# Learned estimates of DFT results

CsFe (I41/acd) by ML-DFT (r2SCAN) -> electron mass (along c) 1.60 m_e
trigonal Ag2O4ScY (P-3m1) by ML-DFT (r2SCAN) -> electron mass (along c) 0.57 m_e
HgTiO3 (R-3c) by ML-DFT (r2SCAN) -> electron mass (along c) 0.41 m_e
rhombohedral lithium nitrate (R-3) by ML-DFT (r2SCAN) -> electron mass (along c) 10.9 m_e
monoclinic Ge2Mo3O15Si (C2) by ML-DFT (r2SCAN) -> electron mass (along c) 5.2 m_e
C7Li3N2NaO6 (P3121) by ML-r2SCAN+rVV10 -> electron mass (along c) 5.6 m_e
tetragonal AgAuSiTe4Zn (I-4) by ML-r2SCAN+rVV10 -> electron mass (along c) 0.086 m_e
chiolite (Al3F14Na5) by ML-DFT (r2SCAN) -> electron mass (along c) 0.60 m_e
monoclinic C21Ge5InLiSi18Sr2 (P2/c) by ML-DFT (r2SCAN) -> electron mass (along c) 1.28 m_e
triclinic O5SrUZn (P-1) by ML-DFT (r2SCAN) -> electron mass (along c) 20.7 m_e
Mg30AlVO32 (P4/mmm) by ML-r2SCAN+U -> electron mass (along c) 0.39 m_e
trigonal HfIrO6Sr (P312) by ML-DFT (r2SCAN) -> electron mass (along c) 8.4 m_e
monoclinic Br2ClKMg (P2_1/m) by ML-r2SCAN+rVV10 -> electron mass (along c) 0.37 m_e
orthorhombic Cd2RbSb3Sr2 (Pnma) by ML-r2SCAN+rVV10 -> electron mass (along c) 0.52 m_e
rhombohedral Cl6GeNa2Zn (R3) by ML-r2SCAN+rVV10 -> electron mass (along c) 0.91 m_e
NaLiCa2Cl6 (R3) by ML-r2SCAN+rVV10 -> electron mass (along c) 0.51 m_e